Learned estimates of DFT results for real and hypothetical materials (not simulated directly).

interface between ErAu2 and 6H-SiC(0001) / ML-DFT (r2SCAN) / interface energy 1.80 J/m²
interface between NbCo2Ga and AlGaN2(0001) / ML-DFT (r2SCAN) / interface energy 2.31 J/m²
Bi on GaN(000-1) / ML-DFT (r2SCAN) / interface energy 1.47 J/m²
interface between Ni3Si and CdTe(001) / ML-DFT (r2SCAN) / interface energy 1.32 J/m²
interface between ZrAs and Ga2AsP(001) / ML-DFT (r2SCAN) / interface energy 0.84 J/m²
interface between Ti3Pt5 and SiGe(110) / ML-DFT (r2SCAN) / interface energy 0.46 J/m²
interface between ZrNi and Si(111), with Ba segregated at the interface / ML-DFT (r2SCAN) / interface energy -0.25 J/m²
interface between TiB and GaSb(001) / ML-DFT (r2SCAN) / interface energy 1.42 J/m²
Sc5Si3 on c-BN(001) / ML-DFT (r2SCAN) / interface energy 2.57 J/m²
interface between Y and O-terminated diamond(001) / ML-DFT (r2SCAN) / interface energy -7.06 J/m²
Pt3In on Ga2AsSb(001) / ML-DFT (r2SCAN) / interface energy 0.00 J/m²
Pb on ZnS(001) / ML-DFT (r2SCAN) / interface energy 0.48 J/m²
interface between TiC and Ge(110) / ML-DFT (r2SCAN) / interface energy 0.69 J/m²
interface between Ni3B and GaN(0001) / ML-DFT (r2SCAN) / interface energy 1.94 J/m²
interface between Ta2Si and Ga2AsP(110) / ML-DFT (r2SCAN) / interface energy 1.34 J/m²
interface between MoRh3 and InGaP2(001) / ML-DFT (r2SCAN) / interface energy 0.01 J/m²